A fitted model's guesses for known or invented materials (not calculations).

| Compound | Space group | Case | Method | Remark | (0/+1) donor level above the valence band [eV] |
|---|---|---|---|---|---|
| In7As3Pb2S8 | C2/m | As on In's site | ML-HSE06 | further charges may be stable | 0.66 |
| copper(I) oxide (Cu<sub>2</sub>O) | Pn-3m, no. 224 | substitutional magnesium on the copper site (MgCu) | ML-r2SCAN | further charges may be stable | 1.63 |
| MgN<sub>5</sub>O<sub>2</sub>P<sub>3</sub>Sr | P2<sub>1</sub>/c, no. 14 | substitutional lithium on the strontium site (LiSr) | ML-r²SCAN with HSE06 band edges | further charges may be stable | 0.20 |
| K<sub>2</sub>Se<sub>6</sub>Sr<sub>2</sub> | P2<sub>1</sub>2<sub>1</sub>2<sub>1</sub>, no. 19 | selenium vacancy (VSe) | ML-r²SCAN+rVV10 with HSE06 band edges | further charges may be stable | 0.22 |